# A fitted model's guesses for known or invented materials

formula, space group, case, method, ionization potential (IP) [eV]
ScAsO4, #63, (110) slab, ML-DFT-r2SCAN, 8.45
Na3Sr2LiUIn3S11, #1, (001) slab, ML-DFT-r2SCAN, 4.88